Estimated by a model fitted to DFT

Q: What does estimated r²SCAN+rVV10 give for Pm-3m PrB6(111) on R-3 MgTiO3(0001) (remark: this method failed a lab check: work of separation)?
A: The work of separation is 0.8 J m⁻².